ML-DFT-HSE06 predicts that LaAg2O4 in C2/c has a birefringence of 0.51.
ML-DFT-HSE06 gives LaScTiO5 in C2/c a birefringence of 0.06.
ML-DFT-HSE06 gives Zn<sub>3</sub>SnF<sub>2</sub> in No. 63 a birefringence of 0.84.
ML-DFT-HSE06 gives MgGa<sub>2</sub>S<sub>4</sub> (magnesium gallium sulfide) in No. 66 a birefringence of 0.18.
ML-r2SCAN and r2SCAN+rVV10 gives K<sub>8</sub>GaB<sub>7</sub>Pt<sub>4</sub> in No. 15 a birefringence of 0.73.
ML-DFT-HSE06 gives Ca<sub>2</sub>ZrSnO<sub>6</sub> in No. 225 a birefringence of 0.00.
ML-DFT-HSE06 gives KRb3Li12Ge4O16 in R3, no. 146 a birefringence of 0.01.
ML-HSE06, on the structure from r2SCAN+U, of the electrons alone, at long wavelengths predicts that Sr<sub>2</sub>YTaO<sub>6</sub> (strontium yttrium tantalate) in No. 225 has a birefringence of 0.00.
ML-r2SCAN+U and HSE06 gives VAs2O7 in P21 a birefringence of 0.13.
ML-DFT-HSE06 gives CuWO<sub>3</sub> in No. 2 a birefringence of 0.43.
ML-r2SCAN and HSE06 predicts that BaSrTePtO<sub>6</sub> in No. 2 has a birefringence of 0.12.
ML-DFT-r2SCAN predicts that Ho<sub>2</sub>Zn(SO<sub>4</sub>)<sub>2</sub>(TeO<sub>3</sub>)<sub>2</sub> in No. 2 has a birefringence of 0.11.
ML-DFT-HSE06 gives In2SbAsS6 in P21/m a birefringence of 0.51.
ML-r2SCAN0, of the electrons alone, at long wavelengths gives Rb<sub>2</sub>ZrO<sub>3</sub> (rubidium metazirconate) in No. 63 a birefringence of 0.08.
ML-r2SCAN0, of the electrons alone, at long wavelengths gives Sr<sub>6</sub>YGa(BS<sub>3</sub>)<sub>6</sub> in No. 148 a birefringence of 0.06.
ML-DFT-HSE06 gives Rb<sub>7</sub>NaBi<sub>8</sub>S<sub>16</sub> in No. 166 a birefringence of 0.53.
ML-r2SCAN, of the electrons alone, at long wavelengths predicts that Mg(C<sub>5</sub>H<sub>3</sub>O<sub>2</sub>N<sub>2</sub>)(N<sub>3</sub>) in No. 14 has a birefringence of 0.41.
ML-DFT-HSE06 gives Bi<sub>2</sub>Ga<sub>4</sub>O<sub>8</sub>(O<sub>2</sub>) in No. 14 a birefringence of 0.17.
ML-r2SCANh, of the electrons alone, at long wavelengths gives ZnSi<sub>3</sub>HgSe<sub>7</sub>S in No. 122 a birefringence of 0.08.
ML-HSE06, on the structure from r2SCAN+U, of the electrons alone, at long wavelengths gives GaTaO<sub>4</sub> (gallium orthotantalate) in No. 65 a birefringence of 0.24.
ML-r2SCAN0, of the electrons alone, at long wavelengths predicts that SrHfWO<sub>6</sub> in No. 163 has a birefringence of 0.26.
ML-DFT-HSE06 gives Al<sub>2</sub>HfO<sub>5</sub> in No. 62 a birefringence of 0.05.
ML-DFT-r2SCAN predicts that TlPdPS<sub>4</sub> in No. 140 has a birefringence of 0.40.
ML-r2SCANh, of the electrons alone, at long wavelengths gives NaCaBiTi<sub>3</sub>O<sub>3</sub>F<sub>12</sub> in No. 9 a birefringence of 0.14.